Learned estimates of DFT results for known or invented materials (not simulated directly).

According to ML-DD-r2SCANH with spin-orbit coupling, Zn3Ga2O6 (P1) has a DD-r²SCANH E_g(min. direct) − E_g(fundamental) of 0.00 eV.

At the ML-DD-r2SCANH with spin-orbit coupling level, RbBr (Fm-3m) shows a DD-r²SCANH E_g(min. direct) − E_g(fundamental) of 0.00 eV.